crystal, space group, functional, compression modulus [GPa]
AcInSi₁₄Pd₈Ru₁₄, F4̄3m, ML-DFT-r2SCAN, 211
ClRuAsF, P4/nmm, ML-DFT-r2SCAN, 36.7
CdZn₄Se₄S, Imm2, ML-DFT-r2SCAN, 65
LiZnGaSe3, C2221, ML-DFT-r2SCAN, 47.5
intermetallic TaNb₁₄Rh, Cmmm, ML-DFT-r2SCAN, 185
chromium beryllium zirconium boride (CrBeZr₃B₇), P6̄m2, ML-DFT-r2SCAN, 223
La₇SbSe₅, Cmcm, ML-r2SCAN+rVV10, 68
K₇Li₂As₄Au₃S₁₆, I4̄, ML-DFT-r2SCAN, 19.2
intermetallic ThPt₁₂, R3̄m, ML-DFT-r2SCAN, 231
Na₆Y₂Hf₃P₆O₂₇, P3̄, ML-DFT-PBEsol, 68
LiYMgMoO6, P21, ML-DFT-r2SCAN, 125
SrCeZn4Ag2, Pm, ML-DFT-r2SCAN, 55
CsPt₁₅BS₂, P1, ML-DFT-r2SCAN, 96
intermetallic YGa₄, Imma, ML-DFT-r2SCAN, 74
magnesium chromium oxide (Mg₂CrO₄), C2/c, ML-r2SCAN+U, 161
SnPtGa4, C2/m, ML-DFT-r2SCAN, 79
CsY(SeO₄)₂, P1̄, ML-DFT-r2SCAN, 33.1
thorium osmium sulfide (ThOs₂S₂), P4/nmm, ML-r2SCAN+rVV10, 191
SrInGeBO₆, P2₁/c, ML-DFT-r2SCAN, 120
barium strontium fluoride (BaSr₄F₁₂), P4mm, ML-DFT-r2SCAN, 67
intermetallic Mn₂Rh₃Sn, Cmmm, ML-DFT-PBEsol, 191
intermetallic RuPdZnIn, F4̄3m, ML-DFT-r2SCAN, 173
CsRb2Ag3Te3, Pnma, ML-DFT-r2SCAN, 20.7
sodium copper fluoride (Na₂CuF₄), Cmce, ML-r2SCAN+U+rVV10, 60